These calculated values have been blurred a little, so none is exact

Within approximate HSE06, In on Ga's site next to In on Ga's site in wurtzite GaN (P63mc) is found to have an E_bind (Fermi level at the valence band maximum, positive if bound) of -0.01 eV. The Sn–Al complex (Sn_Si–Al_Si) in diamond cubic Si (Fd-3m) was studied in approximate HSE06 (remark: Al_Si–Sn_Si(0) may not be converged), where its E_bind (Al_Si^- + Sn_Si^0 + h⁺ → (Al_Si–Sn_Si)^0, positive if bound) equals 0.19 eV. The Li–Zr complex (Li_i–Zr_Hf) in m-HfO2 was studied in approximate HSE06, where its E_bind (Fermi level in the middle of the gap, positive if bound) equals 0.08 eV.